Output of a DFT surrogate for real and hypothetical materials.

With ML-DFT-r2SCAN, we obtain for Na2TiTe3 (C2/m) an optical dielectric constant calculated with r2SCAN of 12. With ML-DFT-r2SCAN, we obtain for monoclinic Bi6TmLa17O36 (No. 4) an electronic dielectric constant of 4.3. With ML-DFT-HSE06, we obtain for rhombohedral BaZrAl2O6 (No. 167) an electronic dielectric constant of 3.1. With ML-DFT-r2SCAN, we obtain for BeSnO3 (Cmcm) an optical dielectric constant calculated with r2SCAN of 3.7. With ML-r²SCAN+U and HSE06, we obtain for triclinic MgCoS2O8 (No. 2) an electronic dielectric constant of 2.7. Calculations on triclinic ThAlIn3BaN6 (No. 2) with ML-DFT-PBEsol yield an electronic dielectric constant of 7.4. Calculations on orthorhombic TcBaH9 (No. 63) with ML-DFT-r2SCAN yield an electronic dielectric constant of 3.7. Calculations on hexagonal Ca3Ti3O12B2 (No. 189) with ML-DFT-HSE06 yield an electronic dielectric constant of 4.1. Calculations on AgMgInSe3 (C2221) with ML-DFT-r2SCAN yield an optical dielectric constant calculated with r2SCAN of 6.2. Calculations on monoclinic InBiTeS2 (No. 11) with ML-DFT-r2SCAN yield an optical dielectric constant calculated with r2SCAN of 11. With ML-DFT-HSE06, we obtain for Zr8O8TeSe7 (R3) an electronic dielectric constant of 7.8. With ML-DFT-r2SCAN, we obtain for Hf2Zn6Te3O10 (P21) an optical dielectric constant calculated with r2SCAN of 5.4. Calculations on orthorhombic Mg2AsN3 (No. 36) with ML-DFT-r2SCAN yield an optical dielectric constant calculated with r2SCAN of 4.4. With ML-DFT-HSE06, we obtain for cubic Nd4Si4O5N6 (No. 198) an electronic dielectric constant of 4.3. With ML-DFT-HSE06, we obtain for NH4Sn(HCO2)Cl2 (C2/c) an electronic dielectric constant of 3.1. Calculations on monoclinic USc2Li3SO6 (No. 8) with ML-DFT-HSE06 yield an electronic dielectric constant of 4.1.